Approximate values from a learned model for materials that may not exist

1. ZrOsIrAl in F-43m, #216, (110) face: ML-DFT (r2SCAN) work function 4.39 eV
2. Li2ScIO6 in P21212: ML-DFT (r2SCAN) (remark: without LO-TO splitting) highest zone-center phonon frequency 797 cm-1
3. VCu2Si2 in I4/mmm, #139, (112) face: ML-DFT (r2SCAN) work function 4.80 eV
4. GaSi2As in Pmn21: ML-DFT (r2SCAN) (remark: without LO-TO splitting) highest zone-center phonon frequency 458 cm-1
5. I4/mmm Ba2SnO4(001) on Fm-3m BaO(100): ML-r2SCAN+rVV10 with HSE06 band edges valence offset (film less substrate) -0.84 eV
6. PbSnO3/LaScO3 on YInO3(001): an ML model of a dielectric-dependent hybrid + SOC (remark: this method failed a lab check) hole barrier from the first layer into the second 0.53 eV
7. Mg2Ni3Zn5 in Ibam, #72: ML-DFT (r2SCAN) bulk modulus 102 GPa
8. LaYSe3 in Cmcm: ML-r2SCAN and r2SCAN+rVV10 static dielectric constant 18.4
9. Ta2Zn2Ga3 in Pm, #6: ML-DFT (r2SCAN) shear modulus 79 GPa
10. Cd11S16 in P-4m2, #115, (110) face: ML-DFT (r2SCAN) ionization energy 5.48 eV
11. TcRe3Se4 in P-1, (011) surface: ML-r2SCAN+rVV10 ionization energy 5.18 eV
12. Ca2N on In2AsP(110): ML-DFT (r2SCAN) interface energy -0.78 J/m²
13. Cd4MnSe5 in R3m, #160: ML-GW (G0W0@r2SCAN) estimated band gap 1.79 eV
14. GeTi2O6 in C2/m, #12, (131) face: ML-DFT (r2SCAN) ionization energy 7.68 eV
15. KTi2Tl2IO10 in Pmc21, #26: ML-hybrid DFT (HSE06) estimated band gap 2.61 eV
16. a-SiO2-La2O3-TiO2 (molar ratio 74:15.6:10.4): ML-r2SCAN with HSE06's shift (remark: a learned potential made the glass; this method failed a lab check) estimated Tauc gap 4.83 eV
17. Nb2U2O11 in C2/m, #12: ML-r2SCAN+rVV10 bulk modulus 98 GPa
18. film of CrB on CdS(000-1): ML-DFT (r2SCAN) interface energy 1.84 J/m²
19. Cu9SiAs2O12 in I-42m, #121, (110) face: ML-DFT (r2SCAN) surface energy 0.46 J/m2
20. Ca2AlTaO6 in C2/m, #12: ML-hybrid DFT (HSE06) electronic permittivity 3.84
21. InGaP (In fraction 0.5)/InGaP (In fraction 0.8125), strained to GaAs (110): ML-HSE06 + SOC (remark: this method failed a lab check) hole barrier from the first layer into the second -0.16 eV
22. C6H8CdClO3P in C2/c, #15, antisite cadmium on the hydrogen sublattice (CdH): ML-r2SCAN with HSE06 band edges (remark: further charges may be stable) transition level above valence band (+1/0) 2.94 eV
23. amorphous Hf94Co6 oxide: ML-r2SCAN+rVV10 (remark: a learned potential made the glass) Young's modulus 149 GPa
24. Cu3Ni4NbO12 in Cm, #8: ML-r2SCAN+U bulk modulus 180 GPa